Within an ML model of the study of a defect (r²SCAN, against HSE06's band edges), the Co interstitial in HfZrSr$_2$O$_6$ in P2$_1$/c (remark: further charges may be stable) is found to have a defect's formation energy in mid-gap, under the growth that favours it of 2.73 eV.
A missing O atom in LiBr·H$_2$O in Cmcm (in the growth regime where the defect forms most readily) was studied in ML-r²SCAN with HSE06 band edges (remark: further charges may be stable), where its formation energy with Fermi level in mid gap equals 1.77 eV.
Within ML-r²SCAN with HSE06 band edges, a Pr substitutional on In in AlInMgO$_4$ in Cmcm (in the growth regime where the defect forms most readily) (remark: further charges may be stable) is found to have a formation energy with Fermi level in mid gap of 0.95 eV.
Sb on P's site in BaPt2P3 in P21/c (in the growth that favours it most) was studied in ML-r²SCAN with HSE06 band edges (remark: further charges may be stable), where its formation energy with Fermi level in mid gap equals 0.50 eV.
The H interstitial in BeLiN in P2$_1$/c (in the growth regime where the defect forms most readily) was studied in ML-r²SCAN with HSE06 band edges (remark: further charges may be stable), where its formation energy with Fermi level in mid gap equals 1.41 eV.
Within an ML model of the study of a defect (r²SCAN, against HSE06's band edges), a Mg substitutional on Ga in GaBe$_2$CuS$_4$ in I-42m (remark: further charges may be stable) is found to have a defect's formation energy in mid-gap, under the growth that favours it of -0.08 eV.
A Cu-on-Zn antisite in InZn$_2$CuS$_4$ in I-42m (in the growth regime where the defect forms most readily) was studied in ML-r²SCAN with HSE06 band edges (remark: further charges may be stable), where its formation energy with Fermi level in mid gap equals 0.04 eV.
An O substitutional on N in HfBaN$_2$ in P4/nmm (in the growth regime where the defect forms most readily) was studied in ML-r²SCAN with HSE06 band edges (remark: further charges may be stable), where its formation energy with Fermi level in mid gap equals -0.69 eV.